Estimates from a network trained on simulations for real and hypothetical materials:

With ML-HSE06 + spin-orbit coupling, we obtain for InAs0.6875P0.3125/Si0.75Ge0.25 on GaAs(110) a predicted second layer's gap of 0.92 eV. Calculations on tetragonal Ca2Ni4GaGe3 [P-4m2, tetragonal] with ML-r²SCAN yield an elastic constant (C13) of 94 GPa.